Calculated results with some random noise added

approximate r²SCAN run on zinc sulfide (F-43m), O hopping between interstitial positions, zinc-blende, 2- charge state finished: E_mig for 3D diffusion = 2.08 eV
approximate HSE run on MgO (Fm-3m), Al on Mg's site next to interstitial H finished: binding energy E_b (Fermi level at the valence band maximum, energy released on pairing) = -0.27 eV
approximate HSE run on carbon (Fd-3m), S_C–V_C finished: binding energy E_b ((S_C–V_C)^{-1} from S_C^{0} + V_C^{-1}, energy released on pairing) = 9.39 eV
approximate HSE run on wurtzite zinc oxide (P6_3mc), N_O–Na_Zn (remark: at or just beyond a band edge in HSE06) finished: transition level ε(-1/-2) measured from the VBM = 2.97 eV
approximate HSE run on alpha-alumina, Si_Al–Zn_Al finished: transition level ε(+1/0) measured from the VBM = 0.75 eV
approximate HSE run on cubic scandium oxide, Si_Sc–Si_Sc finished: binding energy E_b ((Si_Sc–Si_Sc)^{+3} from Si_Sc^{+1} + Si_Sc^{+1} + h⁺, energy released on pairing) = 0.93 eV
approximate HSE run on monoclinic hafnium oxide, Ba_Hf–Cu_i (remark: the host may rearrange around Ba_Hf(0)) finished: binding energy E_b (neutral pair from neutral constituents, energy released on pairing) = 5.47 eV
approximate HSE run on zinc-blende gallium arsenide (F-43m), Ga_As–Se_As (remark: at or just beyond a band edge in HSE06) finished: transition level ε(+2/+1) measured from the VBM = -0.71 eV
approximate HSE run on BN (F-43m), Mn migration by the interstitial mechanism, zinc-blende, charge 0, unpaired electrons: 1 (remark: If the spin changes on the way, to 3 unpaired electrons, the barrier in r2SCAN could be as low as 1.60 eV; If the spin changes on the way, to 3 unpaired electrons, the barrier in HSE06 could be as low as 1.38 eV) finished: E_mig for 3D diffusion = 1.93 eV
approximate HSE run on silicon-I, S_Si–Sn_Si finished: transition level ε(+2/+1) measured from the VBM = 0.23 eV
approximate HSE run on β-gallium oxide, Mg_Ga–Sn_Ga finished: binding energy E_b (neutral pair from neutral constituents, energy released on pairing) = 3.96 eV
approximate HSE run on cubic boron arsenide, Be_B–C_As finished: transition level ε(-1/-2) measured from the VBM = 0.52 eV
approximate HSE run on wurtzite gallium nitride, Li_Ga–Mn_Ga finished: transition level ε(-2/-3) measured from the VBM = 2.93 eV
approximate HSE run on zircon-type hafnium silicate, Ti_Hf–Y_Hf finished: transition level ε(-2/-3) measured from the VBM = 6.56 eV
approximate HSE run on zinc-blende indium phosphide, Zn_In–V_In (remark: Zn_In–v_In(0) can rearrange into a lower defect; the host may rearrange around Zn_In–v_In(0); Zn_In–v_In can rearrange into a lower defect) finished: transition level ε(0/-3) measured down from the CBM = 0.26 eV
approximate HSE run on wurtzite BeO (P63mc), F on O's site next to Li on Be's site finished: binding energy E_b (neutral pair from neutral constituents, energy released on pairing) = 8.4 eV
approximate HSE run on w-aluminum nitride, Li_Al–Mg_Al finished: binding energy E_b ((Li_Al–Mg_Al)^{-1} from Li_Al^{0} + Mg_Al^{-1}, energy released on pairing) = 0.35 eV
approximate r²SCAN run on germanium dioxide (P4_2/mnm), Sn hopping between interstitial positions, rutile, 2+ charge state (remark: r2SCAN's barrier changed by -0.31 eV from the smaller supercell to the larger, so it may not be converged in the cell's size; In r2SCAN, at the highest saddle, a mostly filled level lies 0.25 eV above the host's conduction edge, so with that method's gap the defect may not hold this charge there) finished: (0 0 1) in-plane migration barrier = 2.76 eV
approximate HSE run on ordered Hf0.5Zr0.5O2 (Pc), C_O–W_Hf, atomically ordered alloy (remark: some electrons of C_O–W_Hf(-4) may be the host's own) finished: transition level ε(-2/-4) measured from the VBM = 4.99 eV
approximate HSE run on cubic yttrium oxide, point defect Ge_Y finished: transition level ε(+1/-1) measured from the VBM = 3.95 eV
approximate HSE run on 2H-tungsten disulfide (P6_3/mmc), O_S–V_S finished: binding energy E_b ((O_S–V_S)^{-1} from O_S^{0} + V_S^{-1}, energy released on pairing) = 0.24 eV
approximate HSE run on zinc-blende Si0.5Ge0.5, V_Ge–V_Si, atomically ordered alloy (remark: v_Ge–v_Si(0) can rearrange into a lower defect; v_Ge–v_Si can rearrange into a lower defect; v_Ge(0) can rearrange into a lower defect) finished: binding energy E_b ((V_Ge–V_Si)^{0} from V_Ge^{0} + V_Si^{0}, energy released on pairing) = 1.81 eV
approximate HSE run on GaP (F-43m), N migration by the interstitial mechanism, zinc-blende, charge -1 finished: E_mig for 3D diffusion = 2.16 eV
approximate HSE run on 4H-silicon carbide, Al_Si–Al_Si finished: binding energy E_b ((Al_Si–Al_Si)^{-2} from Al_Si^{-1} + Al_Si^{-1}, energy released on pairing) = -0.58 eV